Estimated by a model fitted to DFT

{"formula": "theta-Al2O3", "sg": "C2/m", "case": "interstitial Li next to interstitial Ni", "xc": "ML-predicted HSE", "pair binding energy (energy cost of separating the pair) for Li_i (q = +1) + Ni_i (q = 0) -> (Li_i-Ni_i) (q = +1) [eV]": 0.29}
{"formula": "monoclinic ZrO2", "sg": "P21/c", "case": "Sc on Zr's site next to interstitial N", "xc": "surrogate HSE", "pair binding energy (energy cost of separating the pair) for Sc_Zr (q = -1) + N_i (q = +1) -> (Sc_Zr-N_i) (q = 0) [eV]": 0.55}
{"formula": "monoclinic HfO2", "case": "pair made of a Na interstitial defect and the O self-interstitial (Na_i–O_i)", "xc": "ML-HSE", "remark": "shallow levels aren't counted", "trap level E_t − E_v (+2/+1) [eV]": 0.6}
{"formula": "SnO2", "sg": "P42/mnm", "case": "Ti migration by the interstitial mechanism, rutile, charge +2", "xc": "surrogate HSE", "migration barrier [eV]": 1.15}
{"formula": "ZB GaAs", "case": "pair made of a Be-on-Ga substitution and a Cu interstitial defect (Be_Ga–Cu_i)", "xc": "ML-estimated HSE", "pair binding energy (energy cost of separating the pair) for Be_Ga (q = -1) + Cu_i (q = +1) -> (Be_Ga-Cu_i) (q = 0) [eV]": 0.53}
{"formula": "4H-SiC", "sg": "#186", "case": "pair made of a Sc-on-C substitution and Si on the C site (Sc_C–Si_C)", "xc": "ML-HSE", "remark": "shallow levels aren't counted", "trap depth E_c − E_t (+3/+2) [eV]": 2.83}
{"formula": "h-BN", "sg": "#194", "case": "pair made of a Sr-on-B substitution and a N vacancy (Sr_B–V_N)", "xc": "ML-predicted HSE", "remark": "shallow levels aren't counted", "trap level E_t − E_v (-1/-2) [eV]": 5.35}
{"formula": "2H-AlN", "case": "pair made of a Fe-on-Al substitution and a N vacancy (Fe_Al–V_N)", "xc": "ML-predicted HSE", "remark": "shallow levels aren't counted", "trap level E_t − E_v (+3/+2) [eV]": 0.39}
{"formula": "diamond cubic Si", "sg": "Fd-3m", "case": "Sn on Si's site next to interstitial Fe", "xc": "estimated HSE", "pair binding energy (energy cost of separating the pair) for E_F at midgap [eV]": 0.04}
{"formula": "zircon (ZrSiO4)", "case": "pair made of a B-on-Si substitution and a vanadium interstitial defect", "xc": "ML-HSE", "remark": "shallow levels aren't counted", "trap depth E_c − E_t (+1/0) [eV]": 2.08}
{"formula": "alpha-quartz SiO2", "sg": "P3221", "case": "As on O's site next to interstitial Si", "xc": "ML-HSE", "pair binding energy (energy cost of separating the pair) for As_O (q = +1) + Si_i (q = +2) -> (As_O-Si_i) (q = +3) [eV]": 0.44}
{"formula": "zircon-type HfSiO4", "case": "pair made of an Al-on-Si substitution and a Cd-on-Si substitution (Al_Si–Cd_Si)", "xc": "ML-HSE", "pair binding energy (energy cost of separating the pair) for Al_Si (q = 0) + Cd_Si (q = 0) -> (Al_Si-Cd_Si) (q = 0) [eV]": 0.65}